Rough figures, taken from calculations and perturbed at random.

What does approximate r2SCAN (VASP, relaxed) give for the segregation energy from the bulk of silicon contacted by amorphous Ti0.50Si0.50 (wide sample 9) with S in place of Si at site 8 of plane 4 (4 neighboring Si atoms)? about -0.6 eV.
Entry for substitutional As on Si site 2 (1 Ti and 4 Si neighbors) in layer 2 of the a-Ti0.50Si0.50/Si interface (sample 26): approximate r2SCAN (VASP, unrelaxed, k points: 4) shift of the electron barrier = about -0.32 eV.
The approximate r2SCAN meta-GGA value of the segregation energy per defect for Σ9(221) Mo with C_i at GB site 1 is about -2.33 eV.
Going by approximate HSE06 hybrid DFT, the binding energy (positive if they attract) (Fermi level at mid-gap) for Ga on Zn's site next to Ga on Zn's site in InGaZnO4 (P2/m, an ordered alloy) should be about -0.3 eV.
As for an As–Be defect pair (As_{N}–Be_{i}) in Ga1 N1, the binding energy (positive if they attract) (As_N(0) + Be_i(+2) → As_N–Be_i(+2)) with approximate HSE06 hybrid DFT comes out at about 0.09 eV.
If you need the lowest energy found relative to the nearest pair (charge -1, 3.23 Å apart) for an As–Mg defect pair (As_{N}–Mg_{Ga}) in Ga1 N1 (remark: As_N–Mg_Ga can rearrange into a lower defect), approximate r2SCAN meta-GGA gives -0.43 eV.
We consider Tl_Si at the GaP/Si(001) heterointerface (at a coverage of 1.69 × 10¹⁴ atoms cm⁻²), for which the approximate HSE06 hybrid DFT energy relative to the main interface site (in place of Si, in the interior of Si) is about 0.7 eV.
